1. La2Au2Si3 [No. 221]: ML-r2SCAN, quasi-harmonic to first order mean linear thermal expansion at 300 K by r2SCAN 13.9 10⁻⁶/K
2. Ac3Mg2TcO9 [P6]: ML-r2SCAN, quasi-harmonic to first order mean linear thermal expansion at 300 K by r2SCAN 9.9 10⁻⁶/K
3. Ba3Ru7B2 [No. 166]: ML-r2SCAN, quasi-harmonic to first order mean linear thermal expansion at 300 K by r2SCAN 10.6 10⁻⁶/K
4. MgPd2Tl [No. 123]: ML-r2SCAN, quasi-harmonic to first order mean linear thermal expansion at 300 K by r2SCAN 21.4 10⁻⁶/K
5. Mo3Co20B6 [Fm-3m]: ML-DFT-r2SCAN mean linear thermal expansion at 300 K 9.7 ppm/K
6. AgSbS2 [No. 62]: ML-DFT-r2SCAN mean linear thermal expansion at 300 K 15.8 ppm/K
7. ScNi4 [No. 87]: ML-r2SCAN, quasi-harmonic to first order mean linear thermal expansion at 300 K by r2SCAN 11.5 10⁻⁶/K
8. LiMg2Ti3N4 [P4/mmm]: ML-DFT-r2SCAN mean linear thermal expansion at 300 K 10.2 ppm/K
9. VCo2B4 [No. 71]: ML-r2SCAN, quasi-harmonic to first order mean linear thermal expansion at 300 K by r2SCAN 6.5 10⁻⁶/K
10. Ba2Ga2S2O3 [Fm-3m]: ML-r2SCAN, quasi-harmonic to first order mean linear thermal expansion at 300 K by r2SCAN 14.6 10⁻⁶/K
11. La3Zn2Ag4Ge3Te10 [I-42m]: ML-r2SCAN+rVV10, quasi-harmonic to first order mean linear thermal expansion at 300 K by r2SCAN 13.8 10⁻⁶/K
12. MgB4TeF14 [No. 12]: ML-r2SCAN+rVV10 mean linear thermal expansion at 300 K 25.5 ppm/K
13. CsY2AsS2 [No. 164]: ML-r2SCAN, quasi-harmonic to first order mean linear thermal expansion at 300 K by r2SCAN 13.6 10⁻⁶/K
14. Zr4Nb3VC4N4 [No. 99]: ML-r2SCAN, quasi-harmonic to first order mean linear thermal expansion at 300 K by r2SCAN 6.4 10⁻⁶/K
15. Mg2HfSn [No. 123]: ML-r2SCAN, quasi-harmonic to first order mean linear thermal expansion at 300 K by r2SCAN 13.2 10⁻⁶/K
16. Zn2HfO4 [No. 95]: ML-r2SCAN, quasi-harmonic to first order mean linear thermal expansion at 300 K by r2SCAN 7.4 10⁻⁶/K